ML-HSE06 with spin–orbit coupling gives the Hg$_{0.8125}$Zn$_{0.1875}$S/Mg$_{0.1875}$Cd$_{0.8125}$Te heterojunction grown on CdTe(001) (remark: this method failed a lab check) a valence-band offset (Zn$_{0.1875}$Hg$_{0.8125}$S minus Cd$_{0.8125}$Mg$_{0.1875}$Te) of 0.0 eV.
ML-r²SCAN gives amorphous SiO2/HfO2 with an oxide layer of 75% Mo and 25% Al (remark: a learned potential made the glass; this method failed a lab check; the HfO2 is largely crystalline) a V$_t$ shift of -0.08 V.
ML-r2SCAN+rVV10 with HSE06 band edges predicts that an yttrium dodecaboride (111) (Fm-3m)/BaCu$_2$O$_2$(100) (I4$_1$/amd) Schottky contact (remark: this method failed a lab check) has an n-type SBH of 1.3 eV.
ML-r²SCAN predicts that CePrF6 [P321] has a formation energy of -3.9 eV/atom.
ML-r²SCAN predicts that BaPtIn$_2$Ag [I4mm, No. 107] has a plasma frequency of 4.9 eV.
ML-HSE06 with spin-orbit coupling where it matters, averaged at 300 K, over all directions predicts that Sr2PtTaO6 [P21/m] has an average hole effective mass (HSE06) of 1.5 m_e.
ML-r²SCAN predicts that Nb2OCl2 [P-4m2] has a formation energy of -1.7 eV/atom.
ML-HSE gives C7H7NO3S [P-1] a predicted band gap of 4.0 eV.
ML-r2SCAN with HSE06 band edges gives substitutional Dy on the Cu site in Cu$_3$PSe$_3$S [Cm, No. 8] (in the growth that favours it most) (remark: further charges may be stable) an E$_{form}$ (E$_F$ at midgap) of 3.0 eV.
ML-r2SCAN+rVV10 gives amorphous Ge39As10Ta12Te39 (remark: a learned potential made the glass) a per-atom formation energy of 0.0 eV/atom.
ML-r²SCAN predicts that a neutral O monovacancy in double perovskite Lu$_2$NiMnO$_6$ (O-rich) has an E$_{form}$ of 4.2 eV.
ML-r²SCAN predicts that Co$_6$B [P4/mbm, No. 127] has a room-temperature resistivity of 22 μΩ·cm.
ML-r2SCAN and r2SCAN+rVV10 predicts that Sr$_4$Bi$_2$O [I4mm, No. 107] has a high-frequency dielectric constant ε$_∞$ of 8.
ML-r2SCAN+rVV10 gives RbScP$_2$S$_7$ [C2, No. 5] an electron effective mass m* of 1.3 m_e.
ML-HSE gives Cu$_3$TeSe$_2$ [Cmmm, No. 65] a predicted band gap of 0.0 eV.
ML-r2SCAN+U gives TiGe$_2$O$_6$ [P4$_2$/mnm, No. 136] a formation energy of -2.3 eV/atom.